Machine-learning estimates, not calculations

HfC (100)/Re (0001) stack by ML-r²SCAN+rVV10 -> work of separation 3.68 J/m2
β-W (111)/fcc Co (100) stack by ML-r²SCAN+rVV10 -> work of separation 5.02 J/m2
Pa (101)/Gd2BiO2 (001) stack by ML-r²SCAN+rVV10 -> work of separation 3.16 J/m2
LaVO4 (001)/Ba2ZrS4 (001) stack by ML-r²SCAN+rVV10 -> work of separation 0.8 J/m2